# Output of a DFT surrogate for real and hypothetical materials

At the ML-r²SCAN level, Mo dissolved in Al at 800 K shows a grain-boundary segregation free energy ΔG_seg of -0.33 eV. At the ML-r²SCAN level, K dissolved in Ag at 800 K shows a grain-boundary segregation free energy ΔG_seg of -0.79 eV. At the ML-r²SCAN level, Tl dissolved in Al at 800 K shows a grain-boundary segregation free energy ΔG_seg of -0.74 eV. At the ML-r²SCAN level, Sn dissolved in Rh at 500 K shows a grain-boundary segregation free energy ΔG_seg of -0.55 eV.